Surrogate-model predictions

argutite (GeO2), Be_Ge-Zn_Ge pair / ML-estimated HSE06 / charge-conserving binding energy for Be_Ge(-1) + Zn_Ge(-1) → Be_Ge–Zn_Ge(-2) 0.69 eV
zinc-blende AlAs (F-43m), As vacancy directly beside an interstitial O atom / ML-estimated HSE06 / E_B (neutral) 1.51 eV
β-Si3N4 (P63/m), Zn-on-Si substitution as a nearest neighbour of substitutional Mg on the Si site / ML-HSE06 / binding energy (positive if they attract) (Mg_Si(0) + Zn_Si(0) → Mg_Si–Zn_Si(0)) 1.01 eV
baddeleyite (ZrO2), Al on the Zr sublattice and a single Cr interstitial side by side / ML-estimated HSE06 / binding energy for E_F pinned at mid-gap 1.36 eV
β-Ga2O3, Ca_Ga-Ni_i pair / surrogate HSE06 / binding energy (positive if they attract) (Ca_Ga(-1) + Ni_i(0) → Ca_Ga–Ni_i(-1)) 0.31 eV
hexagonal La2O3, F on O's site next to interstitial Li / surrogate HSE06 / binding energy (positive if they attract) (between neutral defects) 0.45 eV
c-Si, nearest-neighbour pair of a single N atom replacing Si and the Na_i defect / estimated HSE06 / binding energy, neutral complex from neutral partners 1.38 eV
cubic Y2O3, single N interstitial adjacent to Fe occupying one Y site / surrogate HSE06 / fixed-charge binding energy (q = +2) 1.07 eV